Ta(111)/single-layer PbI2 contact by ML-r²SCAN+rVV10 with HSE06 band edges (remark: this method failed a lab check) => electron barrier -0.1 eV
NbSe2/single-layer PtS2 contact by ML-r²SCAN+rVV10 with HSE06 band edges (remark: this method failed a lab check) => electron barrier 1.4 eV
Hf(10-10)/single-layer BiOI contact by ML-r²SCAN+rVV10 with HSE06 band edges (remark: this method failed a lab check) => electron barrier -0.7 eV
NbSe2/single-layer PtSe2 contact by ML-r²SCAN+rVV10 with HSE06 band edges (remark: this method failed a lab check) => electron barrier 1.3 eV
Pd(110)/single-layer BiOBr contact by ML-r²SCAN+rVV10 with HSE06 band edges (remark: this method failed a lab check) => electron barrier -0.2 eV
Pb(110)/single-layer MoSe2 contact by ML-r²SCAN+rVV10 with HSE06 band edges (remark: this method failed a lab check) => electron barrier 0.5 eV
monolayer PdSe2 on NbN(100) by ML-r²SCAN+rVV10 with HSE06 band edges (remark: this method failed a lab check) => electron barrier 0.9 eV
Ir(110)/single-layer HfS2 contact by ML-r²SCAN+rVV10 with HSE06 band edges (remark: this method failed a lab check) => electron barrier 0.6 eV
Pb(100)/single-layer MoSSe (Se side down) contact by ML-r²SCAN+rVV10 with HSE06 band edges (remark: this method failed a lab check) => electron barrier 0.6 eV
monolayer MoS2 on PdBi2 by ML-r²SCAN+rVV10 with HSE06 band edges (remark: this method failed a lab check) => electron barrier 0.2 eV
PtTe/single-layer PtSe2 contact by ML-r²SCAN+rVV10 with HSE06 band edges (remark: this method failed a lab check) => electron barrier 0.8 eV
monolayer WSi2N4 on TaN(100) by ML-r²SCAN+rVV10 with HSE06 band edges (remark: this method failed a lab check) => electron barrier 0.1 eV